Surrogate-model predictions

Crystal  Space group  System  Functional  Remark  Result
HfO2  Pca21  In on Hf's site next to Zr on Hf's site  surrogate HSE06  shallow levels aren't counted  transition level above valence band (+1/0) 0.47 eV
4H-SiC  P6₃mc  P_C-S_Si associate  estimated HSE06  shallow levels aren't counted  transition level above valence band (+3/+2) 0.99 eV
tetragonal ZrO₂  -  nitrogen–vacancy pair moving on the oxygen sublattice, q = +1  estimated r2SCAN  -  migration barrier 1.14 eV
alpha-Al₂O₃  R3̄c  Mg_Al-Mnᵢ associate  ML-estimated HSE06  shallow levels aren't counted  transition level above valence band (+2/+1) 2.2 eV
wurtzite GaN  P6₃mc  As_N-Oᵢ associate  estimated HSE06  -  binding energy (positive if they attract) (As_N(+1) + O_i(+1) → As_N–O_i(+2)) 1.07 eV
diamond-cubic Si  -  gold–vacancy pair moving on the silicon sublattice, q = -1  ML-estimated r2SCAN  -  migration barrier 1.43 eV
wurtzite AlN  -  Cᵢ diffusion, q = +4  estimated r2SCAN  -  migration barrier 2 eV